Machine-learning estimates, not calculations

Task: estimate the ML-r2SCAN result for Cr migration by the interstitial mechanism in SiC [P63mc] (4H, charge +2).
Answer: migration barrier 2.98 eV

Task: estimate the surrogate r2SCAN result for I migration by the interstitial mechanism in ZrO2 [P21/c] (monoclinic, charge -1).
Answer: migration barrier 1.74 eV

Q: What does ML-r2SCAN give for V$_{Sc}$-mediated Ba$_{Sc}$ diffusion in bixbyite Sc$_2$O$_3$ (q = -4)?
A: The migration barrier is 2.8 eV.

Task: estimate the ML-estimated r2SCAN result for V$_{Zn}$-mediated Nb$_{Zn}$ diffusion in zincblende ZnTe (q = +1).
Answer: migration barrier 1.57 eV

Task: estimate the surrogate r2SCAN result for Se$_{i}$ migration in rhombohedral LiTaO$_3$ (q = +2).
Answer: migration barrier 1.27 eV

Task: estimate the surrogate r2SCAN result for C migration by the interstitial mechanism in GaSb [F-43m] (zinc-blende, charge -2).
Answer: migration barrier 0.93 eV

Q: What does ML-HSE06 give for Mn migration by the interstitial mechanism in HfO2 [Pca21] (polar orthorhombic, charge +4)?
A: The migration barrier is 3.03 eV.

Task: estimate the estimated r2SCAN result for Al$_{i}$ migration in zincblende InP (q = +3).
Answer: migration barrier 1.42 eV

Q: What does estimated r2SCAN give for Cu$_{i}$ migration in θ-Al$_2$O$_3$ (q = 0)?
A: The migration barrier is 0.13 eV.

Q: What does ML-estimated HSE06 give for V$_{As}$-mediated I$_{As}$ diffusion in zincblende GaAs (q = +1)?
A: The migration barrier is 2.8 eV.

Q: What does ML-r2SCAN give for As$_{i}$ migration in hexagonal La$_2$O$_3$ (q = +1)?
A: The migration barrier is 1.1 eV.